According to ML-r2SCAN+rVV10, Pm-3n Nb3Au(110) on R-3m ScAlCO(10-11) (remark: this method failed a lab check) has a work of interfacial separation of 2.96 J/m2. According to ML-r²SCAN, O$_{2}$NbAl (P6$_{3}$/mmc, no. 194) has an estimated electronic band gap of 0.20 eV. At the ML-r²SCAN level, the (100) face of B$_{16}$BiTe$_{8}$N$_{7}$ (I-4, no. 82) shows a specific surface energy of 0.46 J/m2. At the ML-r2SCAN+D4 level, the (11-20) face of YCuSc$_{4}$S$_{8}$ (R3m, no. 160) shows a specific surface energy of 0.75 J/m2. According to ML-r²SCAN, Mg$_{14}$SiIn (Amm2, no. 38) has a modulus of rigidity (G) of 20.3 GPa. According to ML-r²SCAN, amorphous Si38C35N27 at 2.856 g/cm³ (remark: a learned potential made the glass) has a low-frequency dielectric constant of 10.9. At the ML-r2SCAN+rVV10 level, 1L-antimonene on a Zn (10-10) electrode shows a rigid work of separation of 0.43 J/m2. According to ML-r2SCAN+rVV10, cadmium gallium selenide (CdGa$_{2}$Se$_{4}$) (I-4, no. 82) (300 K) has an isotopically pure lattice thermal conductivity of 4.9 W/(m·K). At the ML-r2SCAN+rVV10 level, non-crystalline 58.7Al$_{2}$O$_{3}$·41.3MgO (remark: a learned potential made the glass) shows a ΔE$_{f}$ of -3.16 eV atom⁻¹. At the ML-r²SCAN level, Ra2CoTiO6 (C2/m) shows a K$_{0}$ of 111 GPa. According to ML-r²SCAN, (Li,Ho)O$_{x}$-inserted amorphous SiO$_{2}$/HfO$_{2}$ (inserted cations: 50% Li, 50% Ho) (remark: a learned potential made the glass; this method failed a lab check; the HfO2 is largely crystalline) has a threshold-voltage change (ΔV$_{TH}$) of -0.658 V. At the ML-r2SCAN with hybrid band edges level, the interface between a-LuNbO$_{4}$ and GaN (remark: a learned potential made the glass; this method failed a lab check) shows a conduction-band offset ΔE$_{c}$ (LuNbO$_{4}$ relative to GaN) of 1.07 eV. According to ML-r²SCAN, AlZn2MoSeS4 (Cc) has an average linear thermal expansivity at T = 300 K of 6.1 ppm/K. According to ML-r2SCAN+rVV10, Sr$_{3}$SnO (110) (Pm-3m) deposited on CdTe (110) (F-43m), fit 3 (remark: this method failed a lab check) has a work of interfacial separation of 1.04 J/m2. According to ML-HSE06 with spin–orbit coupling, an Al$_{x}$Ga$_{1-x}$Sb (x = 0.375)/Hg$_{x}$Zn$_{1-x}$Te (x = 0.3125) heterostructure on a (001) CdSe$_{0.875}$Te$_{0.125}$ substrate (remark: this method failed a lab check) has an E$_{v}$(Al$_{0.375}$Ga$_{0.625}$Sb) - E$_{v}$(Hg$_{0.3125}$Zn$_{0.6875}$Te) of 0.33 eV. According to ML-r²SCAN, ZnTl2F8 (P21/c) has a modulus of rigidity (G) of 25.6 GPa. At the ML-r2SCAN+rVV10 with HSE06 band edges level, Ta$_{2}$N (10-10) (P-31m)/La$_{2}$Si$_{2}$O$_{7}$ (001) (P2$_{1}$/c) (remark: this method failed a lab check) shows an electron injection barrier of 2.65 eV. According to ML-r²SCAN, HfRe in contact with a-SiO$_{2}$ (remark: a learned potential made the glass; this method failed a lab check) has a Φ$_{m}$,eff of 3.71 eV. At the ML-r2SCAN+U and HSE06 level, MnGe$_{2}$F$_{6}$ (C2/c, no. 15) shows a total (electronic + ionic) dielectric constant of 7.9. At the ML-HSE06 with spin–orbit coupling level, Zn0.5Cd0.5Se/Zn0.625Mg0.375Se on AlAs0.8125Sb0.1875(001) (remark: this method failed a lab check) shows an E$_{c}$(Zn$_{0.625}$Mg$_{0.375}$Se) - E$_{c}$(Zn$_{0.5}$Cd$_{0.5}$Se) of 0.59 eV. According to ML-r2SCAN+rVV10, NaGaOS (Cmcm) has a ΔE$_{f}$ of -1.58 eV atom⁻¹. According to ML-r²SCAN, the (01-13) surface of Sr6N3Br2Cl (P-3m1) has an ionization energy of 3.18 eV. At the ML-r²SCAN level, non-crystalline 37.5ZrO$_{2}$·37.5HfO$_{2}$·13.1Y$_{2}$O$_{3}$·11.9Nb$_{2}$O$_{5}$ (remark: a learned potential made the glass) shows a low-frequency dielectric constant of 21.6. According to ML-r²SCAN, Sc$_{10}$RuAl$_{3}$ (P6$_{3}$/mmc, no. 194) has an electron-phonon resistivity at 300 K of 190 μΩ-cm. At the ML-r²SCAN level, W$_{3}$Zr in contact with a-HfO$_{2}$ (remark: a learned potential made the glass; this method failed a lab check) shows a Φ$_{m}$,eff of 3.65 eV. According to ML-r2SCAN+rVV10 with HSE06 band edges, corundum-structured Al$_{2}$O$_{3}$ (01−12) with a Tl (0001) overlayer has an electron injection barrier of 3.73 eV. At the ML-r2SCAN+rVV10 level, MgCdTe2 (Amm2) (remark: without LO-TO splitting) shows an ω$_{max}$(Γ) of 268 1/cm. At the ML-r2SCAN+rVV10 level, the (201) face of perovskite DyRhO$_{3}$ (remark: 4f levels left out) shows an ionization energy of 4.93 eV. According to ML-HSE06 with spin–orbit coupling, In0.9375Ga0.0625As0.125P0.875/Ge0.9375Sn0.0625 on Si(001) (remark: this method failed a lab check) has an E$_{v}$(In$_{0.9375}$Ga$_{0.0625}$As$_{0.125}$P$_{0.875}$) - E$_{v}$(Ge$_{0.9375}$Sn$_{0.0625}$) of -0.89 eV. According to ML-r2SCAN+rVV10, Al$_{2}$SiO$_{5}$ (001) with a Re (0001) overlayer (remark: this method failed a lab check) has a work of separation (WoS) of 1.11 J/m2. At the ML-r2SCAN+rVV10 level, Ni(001) on SrO(110) (rock salt structure) (remark: this method failed a lab check) shows a work of separation (WoS) of 1.74 J/m2. According to ML-r2SCAN+rVV10, amorphous Bi76Ge24 oxide (remark: a learned potential made the glass) has a mass density ρ$_{m}$ of 7.68 g/cm^3.